tetragonal Be2N8Sn5 in P-42m; ML-HSE06 hybrid DFT; predicted band-gap energy: 1.67 eV